Calculated results with some random noise added

## zinc-blende InP [F-43m], Be on In's site next to Cd on In's site
approximate HSE06 results
remark: the host may rearrange around Be_In–Cd_In(0)
binding energy (positive if they attract) (Fermi level at the valence band's top): 0.76 eV

## diamond cubic silicon, C-In pair (C_Si–In_Si)
approximate HSE06 results
binding energy (positive if they attract) (C_Si(0) + In_Si(-1) → C_Si–In_Si(-1)): 1.15 eV

## zinc blende ZnTe, N-N pair (N_Te–N_Te)
approximate HSE06 results
binding energy (positive if they attract) (N_Te(-1) + N_Te(-1) → N_Te–N_Te(-2)): -0.59 eV

## argutite (germania), Al-Si pair (Al_Ge–Si_Ge)
approximate HSE06 results
binding energy (positive if they attract) (Fermi level at mid-gap): -0.33 eV

## w-aluminum nitride, Li-Mg pair (Li_Al–Mg_Al)
approximate HSE06 results
binding energy (positive if they attract) (Fermi level at mid-gap): -1.26 eV

## c-indium(III) oxide, C-N pair (C_O–N_O)
approximate HSE06 results
remark: the host may rearrange around C_O(+4)
binding energy (positive if they attract) (C_O(+4) + N_O(-1) → C_O–N_O(+3)): 3.51 eV

## CuAu-type GaInAs2, vacancy-vacancy pair (V_As–V_Ga), an ordered alloy
approximate HSE06 results
remark: v_Ga can rearrange into a lower defect
binding energy (positive if they attract) (v_As(+1) + v_Ga(-3) → v_As–v_Ga(-2)): 1.85 eV

## beta-silicon nitride [P63/m], Hf-Hf pair (Hf_Si–Hf_Si)
approximate HSE06 results
binding energy (positive if they attract) (Hf_Si(-1) + Hf_Si(0) → Hf_Si–Hf_Si(-1)): 0.6 eV

## α-aluminum oxide [R-3c], vacancy-vacancy pair (V_O–V_O)
approximate HSE06 results
binding energy (positive if they attract) (between neutral defects): 0.54 eV

## cubic yttria, vacancy-vacancy pair (V_O–V_Y)
approximate HSE06 results
remark: the host may rearrange around v_O–v_Y(+3); the host may rearrange around v_Y(+1)
binding energy (positive if they attract) (v_O(+2) + v_Y(+1) → v_O–v_Y(+3)): 0.76 eV

## HZO [Pc], Sr-Ta pair (Sr_Hf–Ta_Hf), an ordered alloy
approximate HSE06 results
remark: the host may rearrange around Sr_Hf–Ta_Hf(+2); the host may rearrange around Sr_Hf(+1)
binding energy (positive if they attract) (Sr_Hf(+1) + Ta_Hf(+1) → Sr_Hf–Ta_Hf(+2)): 0.13 eV

## wurtzite beryllia, B-B pair (B_Be–B_Be)
approximate HSE06 results
remark: the host may rearrange around B_Be–B_Be(-4); B_Be–B_Be(-4) may not be converged
binding energy (positive if they attract) (B_Be(-3) + B_Be(-1) → B_Be–B_Be(-4)): 2.34 eV